Output of a DFT surrogate for materials that may not exist (not first-principles results):

Compound  Space group  System  Method  Remark  Result
ZnMoO4  P2/c  Li on Zn's site  ML-HSE06  further charges may be stable  (0/1-) level relative to the valence band maximum 0.6 eV
CdTe  P6_3mc  N-on-Te substitution  ML-r2SCAN+rVV10 with HSE06 band edges  further charges may be stable  (0/1-) level relative to the valence band maximum 0.1 eV
Cd3Ti2O7  I4/mmm  (110) face  ML-r2SCAN+rVV10  -  E_vac − E_VBM 6.5 eV
Cs2NaFeCl6  Fm-3m  -  ML-r2SCAN+U+rVV10 and HSE06  -  low-frequency dielectric constant 7
Ir  Fm-3m  Ti at infinite dilution  ML-r²SCAN  -  dissolution energy from the elemental solute -2.9 eV
In0.375Al0.625As0.625P0.375–Al0.1875Ga0.8125As0.9375Sb0.0625 heterointerface, coherently strained to (001)-oriented GaAs  -  -  ML-HSE06+SOC  this method failed a lab check  valence band offset (In0.375Al0.625As0.625P0.375 relative to Al0.1875Ga0.8125As0.9375Sb0.0625) -0.4 eV
As4S4  P2_1/c  interstitial N  an ML model of the study of a defect (r2SCAN+rVV10, against HSE06's band edges)  further charges may be stable  ΔEf of the defect at midgap under optimal growth conditions for its formation 2.9 eV
Zr3Fe2Mn  P4/mmm  -  ML-r²SCAN  -  predicted band gap 0.0 eV
ZrTiB4  Immm  (001) face  ML-r²SCAN  -  work function Φ 3.8 eV
AgAuSb4  P2/m  (101) face  ML-r2SCAN+rVV10  -  work function Φ 4.6 eV
CAs2O5  P1  -  ML-r2SCAN+rVV10  -  E_form -1.3 eV/atom
Ba2Al6O11  Pnnm  -  ML-r²SCAN  -  B0 120 GPa
MoZnZr  I4_1/amd  (001) face  ML-r²SCAN  -  surface energy σ 1.8 J/m^2
Ta3O4  Immm  neutral O vacancy defect, O-rich limit  ML-r²SCAN  -  formation enthalpy 5.3 eV
BaCa2CuSb4Pt  P-1  -  ML-r²SCAN  -  Drude plasma frequency 2.8 eV
AuIn2(111)/monolayer antimonene contact  -  -  ML-r2SCAN+rVV10 with HSE06 band edges  this method failed a lab check  electron barrier height 0.7 eV
CaAg(001)/sodium selenide (110) interface, fit 3  -  -  ML-r2SCAN+rVV10 with HSE06 band edges  this method failed a lab check  electron barrier height 0.2 eV
Ba3ScSbTeS3  P-3  antisite S on the Te sublattice  ML-r2SCAN+rVV10 with HSE06 band edges  further charges may be stable  (1+/0) level relative to the valence band maximum 0.0 eV
Cd2Be3Te4S  P1  (210) surface  ML-r2SCAN+rVV10  -  surface energy σ 0.5 J/m^2
Nd6RuO12  R-3  -  ML-r²SCAN  -  electronic dielectric permittivity εel (r2SCAN meta-GGA) 6.1
amorphous Si46Y44Ti10 oxynitride with 21% N  -  -  ML-HSE06  a learned potential made the glass  predicted bandgap with tail states 3.7 eV
Rb3ScPb4  Cmcm  -  ML-r2SCAN+rVV10  -  G 8 GPa
a-Nb2O5-ZnO-ZrO2 (32.6 mol% ZnO and 25.5 mol% ZrO2, balance Nb2O5)  -  -  ML-r2SCAN+rVV10  a learned potential made the glass  material density 4.9 g cm⁻³
Rh3Tl  P6_3/mmc  (0001) face  ML-r²SCAN  -  work function Φ 4.5 eV
VS  P6_3/mmc  -  ML-HSE06  -  E_form -1.4 eV/atom
sodium(110)–lead fluoride (111) (fluorite structure) interface  -  -  ML-r2SCAN+rVV10 with HSE06 band edges  -  electron barrier height 1.1 eV
Cd4BiI5  C2/m  -  ML-r2SCAN+rVV10  -  G 9 GPa
FeGa3O6  P-1  single Ga ↔ Fe site swap, charge: 0  ML-r²SCAN  -  energy required to interchange two atoms on nearby lattice sites 0.1 eV
Zr3N4  I-43d  C on N's site  ML-r2SCAN with HSE06 band edges  further charges may be stable  (1+/0) level relative to the valence band maximum 0.3 eV
amorphous MgO-doped Al2O3 (13.1 mol% MgO)  -  -  ML-r²SCAN  a learned potential made the glass  E_form -3.1 eV/atom
strontium zirconate–silver niobate heterointerface, coherently strained to (001)-oriented KNbO3  -  -  an ML model of a dielectric-dependent hybrid+SOC  this method failed a lab check  valence band offset (SrZrO3 relative to AgNbO3) -1.3 eV
hexagonal cadmium sulfide (11-20)/lanthanum oxyselenide (0001)  -  -  ML-r2SCAN+rVV10  this method failed a lab check  work per unit area to separate the interface into two free surfaces 0.6 J/m^2